Estimated by a model fitted to DFT

- wurtzite GaN (P6<sub>3</sub>mc), Ta<sub>Ga</sub>–As<sub>N</sub> pair: surrogate HSE06 (remark: shallow levels aren't counted) (1+/0) level relative to the valence band maximum 2.82 eV
- bixbyite In2O3 (Ia-3), Al on In's site next to S on O's site: surrogate HSE06 binding energy E<sub>b</sub> for Al<sub>In</sub><sup>0</sup> + S<sub>O</sub><sup>6+</sup> → (Al<sub>In</sub>–S<sub>O</sub>)<sup>6+</sup> (energy released on pairing) 1.15 eV
- 4H-SiC (P63mc), O on C's site next to Sc on Si's site: ML-estimated HSE06 binding energy E<sub>b</sub> for O<sub>C</sub><sup>1+</sup> + Sc<sub>Si</sub><sup>1-</sup> → (O<sub>C</sub>–Sc<sub>Si</sub>)<sup>0</sup> (energy released on pairing) 2 eV
- monoclinic HfO<sub>2</sub> (P2<sub>1</sub>/c), Cu<sub>Hf</sub>–Ba<sub>Hf</sub> pair: estimated HSE06 binding energy E<sub>b</sub> for Ba<sub>Hf</sub><sup>2-</sup> + Cu<sub>Hf</sub><sup>1-</sup> → (Ba<sub>Hf</sub>–Cu<sub>Hf</sub>)<sup>3-</sup> (energy released on pairing) 1.07 eV
- diamond cubic Si (Fd-3m), Li<sub>i</sub>–Pd<sub>Si</sub> pair: surrogate HSE06 binding energy E<sub>b</sub> for neutral defects (energy released on pairing) 0.97 eV
- wurtzite AlN (P6<sub>3</sub>mc), Sb<sub>Al</sub>–Cl<sub>N</sub> pair: ML-predicted HSE06 (remark: shallow levels aren't counted) acceptor ionization energy (0/1-) 5.27 eV
- low quartz (SiO<sub>2</sub>), Na<sub>Si</sub>–As<sub>Si</sub> pair: ML-HSE06 binding energy E<sub>b</sub> for As<sub>Si</sub><sup>1+</sup> + Na<sub>Si</sub><sup>2-</sup> → (As<sub>Si</sub>–Na<sub>Si</sub>)<sup>1-</sup> (energy released on pairing) 2.61 eV
- monoclinic Ga<sub>2</sub>O<sub>3</sub>, vanadium at an interstitial site paired with a Si-for-Ga substitution: ML-predicted HSE06 binding energy E<sub>b</sub> for Si<sub>Ga</sub><sup>1+</sup> + vanadium<sub>i</sub><sup>2+</sup> → (Si<sub>Ga</sub>–vanadium<sub>i</sub>)<sup>3+</sup> (energy released on pairing) -0.75 eV
- wurtzite ZnO, N<sub>i</sub>–Cl<sub>O</sub> pair: estimated HSE06 (remark: shallow levels aren't counted) (1+/0) level relative to the valence band maximum 0.89 eV
- monoclinic ZrO<sub>2</sub>, Ni<sub>i</sub>–N<sub>O</sub> pair: estimated HSE06 (remark: shallow levels aren't counted) (1+/0) level relative to the valence band maximum 2.71 eV
- anatase TiO<sub>2</sub> (I4<sub>1</sub>/amd), Mn<sub>i</sub>–Nb<sub>Ti</sub> pair: surrogate HSE06 (remark: shallow levels aren't counted) (8+/6+) level relative to the valence band maximum 1.06 eV
- rutile SnO<sub>2</sub>, Na<sub>i</sub>–B<sub>Sn</sub> pair: estimated HSE06 binding energy E<sub>b</sub> for B<sub>Sn</sub><sup>1+</sup> + Na<sub>i</sub><sup>1+</sup> → (B<sub>Sn</sub>–Na<sub>i</sub>)<sup>2+</sup> (energy released on pairing) 0.37 eV